formula  space group  system  method  remark  result
Os(0001) on Ta2O5(110) (B-type pentoxide structure)  -  -  ML-r2SCAN+rVV10  this method failed a lab check  interfacial cleavage energy 1.40 J m⁻²
calcium cadmium oxide CaCd₂O₃  R-3m, no. 166  interstitial cadmium diffusion, ion charge: 2, path: the easiest  ML-r2SCAN on a learned potential's paths  -  migration energy 0.28 eV
lithium niobium oxide Li₃NbO₄  I-42m, no. 121  -  ML-r2SCAN+U and HSE06  -  ε(0) 7.0
film of ScB₂(10-11) on tetragonal BaTiO₃(110)  -  -  ML-r2SCAN+rVV10 with HSE06 band edges  this method failed a lab check  ΦBn -0.02 eV